| Crystal | Space group | Theory | Result |
|---|---|---|---|
| tetragonal TiZn5Ga2 | P-4m2 | ML-r2SCAN meta-GGA | maximum phonon frequency 285 cm^-1 |
| rhombohedral Fr3(B12H12)F | R-3m | ML-HSE06 hybrid DFT | predicted E_g (direct) 6.24 eV |
| rhombohedral HfCu2Ni6AgIr2 | R3m | ML-r2SCAN meta-GGA | smallest principal Drude plasma energy ħω_p 2.75 eV |
| Zr2Sn3Fe | P63/mmc | ML-r2SCAN meta-GGA | net magnetization 0.002 T |